Estimated by a model fitted to DFT

estimated r²SCAN+rVV10 predicts that the B6As (0001) [R-3m]/LiO (0001) [P6_3/mmc] interface has a work of separation W_sep of 5.48 J m⁻². estimated r²SCAN+rVV10 gives P63mc CdSe(0001)A on I4/mcm TlInTe2(100) a work of separation W_sep of 0.51 J m⁻².